Machine-learning estimates, not calculations

Crystal & Symmetry & System & Functional & Result \\
\hline
InGaZnO4 & P2/m & Ag_In-Hf_Ga complex, an ordered alloy & estimated HSE06 & binding energy for E_F pinned at the valence band's top -0.15 eV \\
wurtzite GaN & P63mc & Li_Ga-N_i complex & surrogate HSE06 & binding energy (positive if they attract) (Li_Ga(0) + N_i(+2) → Li_Ga–N_i(+2)) 3.71 eV \\